Machine-learning estimates, not calculations

formula, method, remark, result
Cmcm TiSi2(001) on I-42d MgGeAs2(110), ML-estimated r2SCAN+rVV10, this method failed a lab check: work of separation, work per unit area to separate the interface into two free surfaces 1.4 J/m2
titanium disilicide (001) (Fddd)/tetragonal hafnium dihydride (112) junction, ML-estimated r2SCAN+rVV10, -, work per unit area to separate the interface into two free surfaces 2.7 J/m2
tetragonal tungsten monoboride (001)/tetragonal zirconium silicon sulfide (001) junction, ML-estimated r2SCAN+rVV10, -, work per unit area to separate the interface into two free surfaces 1 J/m2
I4/mmm NbGa3(112) on Pna21 ZnSiN2(010), ML-estimated r2SCAN+rVV10, this method failed a lab check: work of separation, work per unit area to separate the interface into two free surfaces 2 J/m2
cubic PrPt2(110)/tetragonal V3S(110) junction, ML-estimated r2SCAN+rVV10, -, work per unit area to separate the interface into two free surfaces 3 J/m2
hexagonal Ta4AlC3(0001)/cubic sodium selenide (110) junction, ML-estimated r2SCAN+rVV10, this method failed a lab check: work of separation, work per unit area to separate the interface into two free surfaces 1.3 J/m2
calcium fluoride (110)/AgMg(110) interface, ML-estimated r2SCAN+rVV10, this method failed a lab check: a work of adhesion's change between two substrates, reversible work per unit area to separate the interface into two free surfaces 0.6 J/m2
orthorhombic palladium monogermanide (011)/orthorhombic platinum monogermanide (001) junction, ML-estimated r2SCAN+rVV10, -, work per unit area to separate the interface into two free surfaces 2.5 J/m2
hexagonal magnesium(10-11)/hexagonal manganese telluride (10-10) junction, ML-estimated r2SCAN+rVV10, this method failed a lab check: work of separation, work per unit area to separate the interface into two free surfaces 0.9 J/m2
R-3c Ni3C(01-12) on P63/mmc MnSb(10-11), ML-estimated r2SCAN+rVV10, -, work per unit area to separate the interface into two free surfaces 3.1 J/m2
P42/nmc HfO2(101) on I4/m CsAgO(110), ML-estimated r2SCAN+rVV10, -, work per unit area to separate the interface into two free surfaces 0.5 J/m2
Pm-3m Fe4N(100) on P-3m1 Sm2O2Se(01-11), ML-estimated r2SCAN+rVV10, this method failed a lab check: work of separation, work per unit area to separate the interface into two free surfaces 2.2 J/m2
tetragonal molybdenum disilicide (110)/cubic gallium arsenide (111)B junction, ML-estimated r2SCAN+rVV10, this method failed a lab check: work of separation, work per unit area to separate the interface into two free surfaces 1.7 J/m2
Pm-3n Mo3Ga(111) on Fd-3m Si(111), ML-estimated r2SCAN+rVV10, this method failed a lab check: work of separation, work per unit area to separate the interface into two free surfaces 4.2 J/m2
orthorhombic thorium diselenide (101)/cubic zinc telluride (110) junction, ML-estimated r2SCAN+rVV10, -, work per unit area to separate the interface into two free surfaces 0.4 J/m2
cubic iridium(110)/monoclinic strontium dialuminate (001) junction, ML-estimated r2SCAN+rVV10, this method failed a lab check: work of separation, work per unit area to separate the interface into two free surfaces 2.2 J/m2
dititanium nitride (111)/rhodium(111) interface, ML-estimated r2SCAN+rVV10, "this method has passed no lab check, and failed one on pairs that react", reversible work per unit area to separate the interface into two free surfaces 4.5 J/m2
hexagonal osmium(10-10)/cubic thorium mononitride (100) junction, ML-estimated r2SCAN+rVV10, -, work per unit area to separate the interface into two free surfaces 3.4 J/m2
cubic ZrRu(110)/cubic Sr3BiN(110) junction, ML-estimated r2SCAN+rVV10, this method failed a lab check: work of separation, work per unit area to separate the interface into two free surfaces 1.1 J/m2
orthorhombic ruthenium diboride (110)/tetragonal AlGaAs2(112) [zincblende (110)] junction, ML-estimated r2SCAN+rVV10, this method failed a lab check: work of separation, work per unit area to separate the interface into two free surfaces 2.1 J/m2
cubic nickel(100)/orthorhombic silver thiophosphate (010) junction, ML-estimated r2SCAN+rVV10, this method failed a lab check: work of separation, work per unit area to separate the interface into two free surfaces 2.1 J/m2
tetragonal zirconia-type zirconia(001)/scandium(0001) interface, ML-estimated r2SCAN+rVV10, this method failed a lab check: a work of adhesion's change between two substrates, reversible work per unit area to separate the interface into two free surfaces 2.6 J/m2
C49-type titanium disilicide (111)/lanthanum(001) interface, ML-estimated r2SCAN+rVV10, "this method has passed no lab check, and failed one on pairs that react", reversible work per unit area to separate the interface into two free surfaces 2.6 J/m2
Fm-3m ThO2(111) on Cmcm AgCuS(100), ML-estimated r2SCAN+rVV10, -, work per unit area to separate the interface into two free surfaces 0.7 J/m2
titanium dioxide (101) (P42/mnm)/orthorhombic yttrium scandate (110) junction, ML-estimated r2SCAN+rVV10, -, work per unit area to separate the interface into two free surfaces 1.9 J/m2
P63/mmc Zr(0001) on Pnma GdScO3(110), ML-estimated r2SCAN+rVV10, this method failed a lab check: work of separation, work per unit area to separate the interface into two free surfaces 2.4 J/m2
cubic thallium bromide (110)/rhombohedral KErTe2(10-14) junction, ML-estimated r2SCAN+rVV10, -, work per unit area to separate the interface into two free surfaces 0.4 J/m2
cubic LuPd(100)/monoclinic zinc tungstate (111) junction, ML-estimated r2SCAN+rVV10, this method failed a lab check: work of separation, work per unit area to separate the interface into two free surfaces 2.9 J/m2
P42/mnm CoGa3(001) on Fm-3m NaCl(100), ML-estimated r2SCAN+rVV10, this method failed a lab check: work of separation, work per unit area to separate the interface into two free surfaces 0.3 J/m2
orthorhombic chromium tetraboride (101)/tetragonal NbIr(110) junction, ML-estimated r2SCAN+rVV10, -, work per unit area to separate the interface into two free surfaces 5.4 J/m2
orthorhombic Nb5B6(010)/cubic LaMg(110) junction, ML-estimated r2SCAN+rVV10, -, work per unit area to separate the interface into two free surfaces 3.2 J/m2
I-42d CaGeN2(101) on I-42d ZnCN2(100), ML-estimated r2SCAN+rVV10, -, work per unit area to separate the interface into two free surfaces 1.5 J/m2